# Predictions of a model fitted to DFT for possibly hypothetical materials (not simulated directly)

ML-r2SCAN and r2SCAN+rVV10 run on Tl2ZrSe3 [#11] finished: maximum polar-mode LO frequency ωLO = 245 1/cm
ML-r2SCAN meta-GGA run on lithium cyanamide (Li2CN2) [#139] finished: maximum polar-mode LO frequency ωLO = 2288 1/cm